Learned estimates of DFT results for real and hypothetical materials (not calculations).

AgYS2 [P-421c, no. 114] | ML-DFT-r2SCAN (remark: without LO-TO splitting) | highest Γ-point phonon frequency 309 cm-1
KNaUCr2S6 [C2/m], interstitial Cr | ML-r2SCAN with HSE06 band edges (remark: further charges may be stable) | (0/1-) acceptor level above the valence band 1.9 eV
Rb4CsH5 [R-3m, no. 166] | ML-DFT-r2SCAN | effective mass of holes 1.2 mₑ
In0.6875Al0.3125P/In0.6875Al0.3125As0.5Sb0.5, strained to GaSb (001) | ML-HSE06 with spin–orbit coupling (remark: this method failed a lab check) | VBM of In0.6875Al0.3125P relative to In0.6875Al0.3125As0.5Sb0.5 -0.5 eV
vanadium (V) [P63/mmc, no. 194], dilute solid solution of magnesium | ML-DFT-r2SCAN | solution energy relative to the elemental solute 1.3 eV
MoNi4 contact to SiGe(110) | ML-r2SCAN with HSE06 band edges (remark: this method failed a lab check) | n-type Schottky barrier height 0.7 eV
SrZr0.5Ti0.5O3/La0.5Bi0.5ScO3 on BaZrO3(001) | an ML model of a dielectric-dependent hybrid with spin–orbit coupling (remark: this method failed a lab check) | VBM of SrZr0.5Ti0.5O3 relative to La0.5Bi0.5ScO3 -0.6 eV
TaSi2 contact to GaP(110) | ML-DFT-r2SCAN | specific interface energy γi 1.5 J m-2
CoGeAs metallic glass (atomic ratio Co:Ge:As = 73:13:14) | ML-r2SCAN+rVV10 (remark: a learned potential made the glass) | material density 8.4 g/cm³
SmCoIn5 [P4/mmm, no. 123] | ML-DFT-r2SCAN | modulus of rigidity 42 GPa
ScZrCu2As3(20-21) surface [P63mc, no. 186] | ML-DFT-r2SCAN | ΔE_OH* (r2SCAN) -1.1 eV
W2Au5SiB2 [P4/mbm, no. 127], neutral vacancy on the B sublattice, B-rich | ML-DFT-r2SCAN | formation energy E_f -0.1 eV
Nd2MgSiO6 [P21/c, no. 14] | ML-DFT-r2SCAN | modulus of rigidity 104 GPa
Al2O3/PbZn interface | ML-DFT-r2SCAN (remark: a learned potential made the glass; this method failed a lab check) | Φm,eff 4.0 eV
Pt3Sn(111)/ML PtTe2 | ML-r2SCAN+rVV10 with HSE06 band edges (remark: this method failed a lab check) | n-type Schottky barrier height 0.9 eV
SrThN2 [P63/mmc] | ML-DFT-r2SCAN | r2SCAN-BTE orientationally averaged lattice thermal conductivity at 300 K in the isotopically pure limit 7 W m⁻¹ K⁻¹
a-Al–Zr–Hf–Si–O (12.4 at.% Al, 11.3 at.% Zr, 7.8 at.% Hf, 3.9 at.% Si and 64.6 at.% O) | ML-r2SCAN with HSE06's shift (remark: a learned potential made the glass; this method failed a lab check) | predicted Tauc gap 5.5 eV
a-GaGeTeSe (atomic ratio Ga:Ge:Te:Se = 6:24:47:23) | an ML model of a learned potential | mass density ρm 5.0 g/cm³
Mg2W3O8 [P63mc, no. 186] | ML-DFT-r2SCAN | effective mass of holes 8 mₑ
SrCa3Te4 [I-4, no. 82] | ML-r2SCAN+rVV10 | static dielectric constant ε0 11
a-GeSbTe (atomic ratio Ge:Sb:Te = 18:38:44) | ML-r2SCAN with HSE06's shift (remark: a learned potential made the glass; this method failed a lab check) | predicted Tauc gap 0.4 eV
Cs3In5Si4O14 [P-6m2] | ML-DFT-HSE06 | predicted band gap 3.2 eV
BaTh(PO4)2 [C2/c], (111) surface, from the bulk band edges | ML-DFT-r2SCAN | IP 7.6 eV
O6As [R-3m] | ML-DFT-r2SCAN | electronic part of the relative permittivity at the r²SCAN level 4.2